Within ML-DD-RSH-CAM, Te on the Li site (Te_Li) in Al2LiTe4 (space group I-4) (remark: further charges may be stable) is found to have a (+1/0) donor level above the valence band of 1.20 eV.
Within ML-DD-RSH-CAM, a F monovacancy (V_F) in Sr2RaF6 (space group I4/mmm) (remark: further charges may be stable) is found to have a (+1/0) donor level above the valence band of 8.68 eV.
A substitutional Si impurity at the N site (Si_N) in L-Mg2NF was studied in ML-r2SCAN with HSE06 band edges (remark: further charges may be stable), where its (+1/0) donor level above the valence band equals 1.75 eV.
Within ML-HSE06, the H interstitial (H_i) in GaCdON (space group Pca21) (remark: further charges may be stable) is found to have a (+1/0) donor level above the valence band of 1.65 eV.
Within ML-HSE06, a substitutional Si impurity at the N site (Si_N) in VTaRbCsN4 (space group I-4) (remark: further charges may be stable) is found to have a (+1/0) donor level above the valence band of 1.18 eV.
A substitutional N impurity at the O site (N_O) in Pr4Na5Si4O16F (space group I-4) was studied in ML-r2SCAN with HSE06 band edges (remark: further charges may be stable; 4f levels left out), where its (+1/0) donor level above the valence band equals 1.46 eV.
A substitutional Cl impurity at the O site (Cl_O) in LaOF (space group P4/nmm) was studied in ML-r2SCAN with HSE06 band edges (remark: further charges may be stable), where its (+1/0) donor level above the valence band equals 5.35 eV.
Within ML-r2SCAN+rVV10 with HSE06 band edges, a substitutional Nd impurity at the K site (Nd_K) in cubic K2CsSb (remark: further charges may be stable; 4f levels left out) is found to have a (+1/0) donor level above the valence band of 1.63 eV.
A substitutional Nd impurity at the Sc site (Nd_Sc) in ScAgCaS3 (space group P21/m) was studied in ML-r2SCAN with HSE06 band edges (remark: further charges may be stable; 4f levels left out), where its (+1/0) donor level above the valence band equals 0.01 eV.
Within ML-HSE06, S on the Al site (S_Al) in AlAgS2 (space group I-42d) (remark: further charges may be stable) is found to have a (+1/0) donor level above the valence band of 0.66 eV.
A substitutional Hf impurity at the O site (Hf_O) in Nb3RbO8 (space group Cmcm) was studied in ML-r2SCAN with HSE06 band edges (remark: further charges may be stable), where its (+1/0) donor level above the valence band equals 3.87 eV.
A substitutional Br impurity at the Se site (Br_Se) in Mg6Se5S (space group C2/m) was studied in ML-HSE06 (remark: further charges may be stable), where its (+1/0) donor level above the valence band equals 2.79 eV.